Crystal & Symmetry & Theory & Orientation-averaged linear expansion coefficient α(300 K) [ppm/°C] \\
\hline
hexagonal ZrB₂ (zirconium diboride) & P6/mmm & ML-r2SCAN meta-GGA & 5.0 \\